These calculated values have been blurred a little, so none is exact

{"formula": "diamond cubic Si", "sg": "Fd-3m", "case": "Al on Si's site next to S on Si's site", "xc": "approximate HSE", "pairing energy (> 0 is attractive) for neutral pair from neutral constituents [eV]": 2.16}